Calculated results with some random noise added

Compound  Case  Method  Complex binding energy for (Sc$_\text{Hf}$–Va$_\text{O}$)$^{•}$ formed from Sc$_\text{Hf}$′ + Va$_\text{O}^{••}$ (positive if bound) [eV]
baddeleyite-type HfO$_{2}$  vacant O site paired with substitutional Sc on the Hf site  approximate DFT-HSE06  0.65